Ta<sub>3</sub>NC (space group R32), v<sub>Ta</sub> migration, path: the easiest by ML-r²SCAN on a learned potential's paths -> migration barrier 3.43 eV
Se<sub>2</sub>VBO<sub>6</sub> (space group P-1) by ML-HSE06 -> estimated band gap 2.56 eV
triiron tetraselenide (space group I4<sub>1</sub>), neutral missing Se atom (v<sub>Se</sub>), Se-rich by ML-r2SCAN -> defect formation energy 2.28 eV
CrNiAg<sub>6</sub> (space group P4/mmm) by ML-r2SCAN -> estimated band gap 0.00 eV